ML-r²SCAN gives Y2AgAlTe5 [Cmc21] an electron DOS mass m_de of 0.97 m_e. ML-r²SCAN gives trigonal Na4GaBiF10 [No. 164] an electron DOS mass m_de of 1.97 m_e. ML-r²SCAN gives tetragonal CsPbNpO4 [No. 107] an electron DOS mass m_de of 17.7 m_e. ML-r²SCAN predicts that TlPu(HgO3)2 [C2/c] has an electron DOS mass m_de of 7.4 m_e.